amorphous Ga94O6 at 2.329 g/cm³ by ML-r2SCAN+rVV10 (remark: a learned potential made the glass) -> formation energy per atom (E_form) 0.0 eV/atom
Rb2Hg2Se2S (C2/c) by ML-r2SCAN+rVV10 -> electron effective mass m* 0.3 m_e